{"formula": "SrMo2O3(PO4)(P2O7)", "sg": "Cc", "xc": "ML-r2SCAN+U", "mean electron mass [m_e]": 7.8}
{"formula": "Al0.75Ga0.25As0.25Sb0.75/Mg0.5625Zn0.4375Te heterojunction on a (110) GaSb substrate", "xc": "ML-HSE06+SOC", "remark": "this method failed a lab check", "hole barrier from the first layer into the second [eV]": 0.80}
{"formula": "Cr", "sg": "Im-3m", "case": "magnesium dissolved at low concentration", "xc": "ML-DFT-r2SCAN", "heat of solution from its element [eV]": 1.29}
{"formula": "ordered In1.9375Al0.0625O3(0001) surface", "sg": "R3", "xc": "an ML model of the study of adsorption in HSE06 (starting from r2SCAN's structures)", "adsorption energy of H by HSE06 [eV]": -0.54}
{"formula": "C38H32As2", "sg": "C2", "xc": "ML-r2SCAN+rVV10, quasi-harmonic to first order", "mean linear thermal expansion at 300 K by r2SCAN [10⁻⁶/K]": 23.5}
{"formula": "Al2CS", "sg": "P-4m2", "case": "substitutional chlorine on the sulfur site (Cl_S), in the growth that favours it most", "xc": "ML-r2SCAN with HSE06 band edges", "remark": "further charges may be stable", "formation energy with Fermi level in mid gap [eV]": -0.38}
{"formula": "a-P0.6Nb0.4O1.9–GaN interface", "xc": "ML-r2SCAN with hybrid band edges", "remark": "a learned potential made the glass; this method failed a lab check", "electron barrier [eV]": 1.85}
{"formula": "single-layer MoS2 on a PdBi2 electrode", "xc": "ML-r2SCAN+rVV10 with HSE06 band edges", "remark": "this method failed a lab check", "electron barrier [eV]": 0.24}